Estimated by a model fitted to DFT

## Si, Ga–Pd defect pair (Ga_Si–Pd_Si)
ML-estimated HSE06 results
binding energy (positive if they attract) (Ga_Si(-1) + Pd_Si(+1) → Ga_Si–Pd_Si(0)): 0.8 eV

## HfO₂ in P2₁/c, migration of the Br interstitial, monoclinic, q = +3
ML-estimated r2SCAN results
migration barrier: 2.27 eV

## alpha-Al₂O₃, Ca–O defect pair (Ca_Al–Oᵢ)
surrogate HSE06 results
binding energy (positive if they attract) (Fermi level at mid-gap): 0.65 eV

## 4H-SiC, S–Mn defect pair (S_Si–Mnᵢ)
ML-predicted HSE06 results
binding energy (positive if they attract) (between neutral defects): 1.45 eV